Estimated by a model fitted to DFT

{"formula": "Cu3Au(111) on SrO-ended SrTiO3(001) (cubic perovskite structure)", "xc": "ML-predicted r2SCAN+rVV10", "remark": "this method failed a lab check: a work of adhesion's change between two substrates", "interface separation energy [J m-2]": 0.82}
{"formula": "Pnma LaYO3(100) on P42/mnm RuIn3(101)", "xc": "ML-predicted r2SCAN+rVV10", "work of separation per unit area [J m-2]": 1.06}
{"formula": "Pm-3m VTc(100) deposited on I4/mcm copper dialuminide (101)", "xc": "ML-predicted r2SCAN+rVV10", "work of separation per unit area [J m-2]": 4.55}
{"formula": "P6_3/mmc ZrNi3(0001) deposited on F-43m silicon carbide (111)B", "xc": "ML-predicted r2SCAN+rVV10", "remark": "this method failed a lab check: work of separation", "work of separation per unit area [J m-2]": 4.57}
{"formula": "Im-3m tantalum(110) deposited on Fm-3m cesium tellurium chloride (111)", "xc": "ML-predicted r2SCAN+rVV10", "remark": "this method failed a lab check: work of separation", "work of separation per unit area [J m-2]": 2.05}
{"formula": "F-43m aluminum antimonide (100) deposited on Fm-3m sodium fluoride (100)", "xc": "ML-predicted r2SCAN+rVV10", "work of separation per unit area [J m-2]": 0.48}
{"formula": "Pnma zirconium monogermanide (110) deposited on P-42_1c Pd4Se(001)", "xc": "ML-predicted r2SCAN+rVV10", "work of separation per unit area [J m-2]": 3.49}
{"formula": "K(110) on HfSi(111) (FeB structure)", "xc": "ML-predicted r2SCAN+rVV10", "remark": "this method has passed no lab check, and failed one on pairs that react", "interface separation energy [J m-2]": 0.89}
{"formula": "Im-3m W(110) on P42/mnm CoGa3(111)", "xc": "ML-predicted r2SCAN+rVV10", "work of separation per unit area [J m-2]": 3.6}
{"formula": "Pmmn Ag3Sn(001) on Pna21 BeSiN2(100)", "xc": "ML-predicted r2SCAN+rVV10", "remark": "this method failed a lab check: work of separation", "work of separation per unit area [J m-2]": 1.72}
{"formula": "I4_1md niobium phosphide (001) deposited on Pnnm iron diselenide (010)", "xc": "ML-predicted r2SCAN+rVV10", "remark": "this method failed a lab check: work of separation", "work of separation per unit area [J m-2]": 2.61}
{"formula": "P6/mmm magnesium diboride (10-11) deposited on I4_1/amd lutetium phosphate (100)", "xc": "ML-predicted r2SCAN+rVV10", "remark": "this method failed a lab check: work of separation", "work of separation per unit area [J m-2]": 0.89}
{"formula": "Pnnm PtGe2(010) on Pnnm FeP2(101)", "xc": "ML-predicted r2SCAN+rVV10", "remark": "this method failed a lab check: work of separation", "work of separation per unit area [J m-2]": 2.27}
{"formula": "Fm-3m lithium bromide (100) deposited on Pa-3 platinum diphosphide (100)", "xc": "ML-predicted r2SCAN+rVV10", "work of separation per unit area [J m-2]": 0.53}
{"formula": "Pnma Pt2Ge3(001) deposited on Fm-3m actinium(110)", "xc": "ML-predicted r2SCAN+rVV10", "work of separation per unit area [J m-2]": 2.44}
{"formula": "Cmcm tantalum(V) nitride (001) deposited on P-3m1 lanthanum oxysulfide (0001)", "xc": "ML-predicted r2SCAN+rVV10", "work of separation per unit area [J m-2]": 1.91}
{"formula": "Pm-3m PaIr3(111) deposited on Pm-3m FeNi3(111)", "xc": "ML-predicted r2SCAN+rVV10", "work of separation per unit area [J m-2]": 4.3}
{"formula": "Pm-3m LuPd(110) on F-43m GaAs(110)", "xc": "ML-predicted r2SCAN+rVV10", "remark": "this method failed a lab check: work of separation", "work of separation per unit area [J m-2]": 1.85}
{"formula": "Pm-3m NdCd(110) deposited on Fm-3m lithium hydride (100)", "xc": "ML-predicted r2SCAN+rVV10", "remark": "this method failed a lab check: work of separation", "work of separation per unit area [J m-2]": 0.76}
{"formula": "Pm-3m ScPd3(100) deposited on P2_1/c molybdenum dioxide (010)", "xc": "ML-predicted r2SCAN+rVV10", "work of separation per unit area [J m-2]": 2.38}
{"formula": "carbon(110) (diamond structure)–palladium(001) interface", "xc": "ML-predicted r2SCAN+rVV10", "remark": "this method failed its lab check", "interface separation energy [J m-2]": 4}
{"formula": "P6/mmm YCo5(10-10) deposited on P6_3mc cadmium selenide (11-20)", "xc": "ML-predicted r2SCAN+rVV10", "remark": "this method failed a lab check: work of separation", "work of separation per unit area [J m-2]": 1.66}
{"formula": "N-terminated molybdenum mononitride (11−20) (δ-MoN structure)–rhodium(111) interface", "xc": "ML-predicted r2SCAN+rVV10", "remark": "this method has passed no lab check, and failed one on pairs that react", "interface separation energy [J m-2]": 2.83}
{"formula": "Pm-3m NiAl(110) on I4/mmm Sr2ZnN2(001)", "xc": "ML-predicted r2SCAN+rVV10", "remark": "this method failed a lab check: work of separation", "work of separation per unit area [J m-2]": 0.99}
{"formula": "yttrium orthoaluminate (001) (orthorhombic perovskite structure)–nickel(001) interface", "xc": "ML-predicted r2SCAN+rVV10", "remark": "this method failed a lab check: a work of adhesion's change between two substrates", "interface separation energy [J m-2]": 1.76}
{"formula": "Cmcm YSi(111) on P-3m1 Pr2O3(0001)", "xc": "ML-predicted r2SCAN+rVV10", "remark": "this method failed a lab check: work of separation", "work of separation per unit area [J m-2]": 1.28}
{"formula": "Fm-3m PtSn2(110) deposited on R-3m PdCoO2(01-12)", "xc": "ML-predicted r2SCAN+rVV10", "work of separation per unit area [J m-2]": 1.44}
{"formula": "Fm-3m silver(110) deposited on Fm-3m yttrium monoselenide (100)", "xc": "ML-predicted r2SCAN+rVV10", "work of separation per unit area [J m-2]": 1.28}
{"formula": "Pbcn divanadium carbide (110) deposited on P4_2/n Nb3Si(110)", "xc": "ML-predicted r2SCAN+rVV10", "work of separation per unit area [J m-2]": 4.6}
{"formula": "Fm-3m nickel(110) deposited on Fm-3m ceria(110)", "xc": "ML-predicted r2SCAN+rVV10", "remark": "this method failed a lab check: work of separation", "work of separation per unit area [J m-2]": 1.74}
{"formula": "lead fluoride (111) (fluorite structure)–magnesium(0001) interface", "xc": "ML-predicted r2SCAN+rVV10", "remark": "this method failed a lab check: a work of adhesion's change between two substrates", "interface separation energy [J m-2]": 0.75}
{"formula": "I-42d MgGeP2(100) on F-43m CuCl(110)", "xc": "ML-predicted r2SCAN+rVV10", "work of separation per unit area [J m-2]": 0.98}